compound, functional, remark, result
MgSb2O6(001)/SrGa4O7(100) interface, ML-r²SCAN+rVV10, this method failed a lab check, ideal work of separation 2.43 J/m²
glassy gallium aluminum titanium oxynitride (Ga0.69Al0.25Ti0.06O0.984N0.364), ML-HSE06, a learned potential made the glass, estimated band gap (tail states included) 3.42 eV